Neural-network predictions for materials that may not exist:

ML-DFT (r2SCAN) run on orthorhombic Zr-Nb-Mn compound Zr2NbMn3 (space group Immm, no. 71) finished: interband ε2 (1.25 eV) = 34
ML-DFT (r2SCAN) run on trigonal La-Sc-Pd-Pt compound LaScPd2Pt2 (space group P-3m1, no. 164) finished: interband ε2 (1.25 eV) = 23